ML estimates for possibly hypothetical materials

formula  functional  remark  result
β1-NdMg3  ML-DFT-PBEsol  -  formation energy -0.10 eV per atom
a-(MgO)0.675(B2O3)0.325  ML-r2SCAN+rVV10  a learned potential made the glass  formation energy relative to the pure elements -2.78 eV per atom